# Approximate values from a learned model for materials that may not exist (not first-principles results)

ML-DFT-r2SCAN run on WB6C6N6 (R-3) finished: shear modulus G = 106 GPa
ML-DFT-r2SCAN run on amorphous Bi–Nb–Hf–Y–O (19.4 at.% Bi, 8.2 at.% Nb, 4.3 at.% Hf, 3.9 at.% Y and 64.2 at.% O) (remark: a learned potential made the glass) finished: static k value = 25.8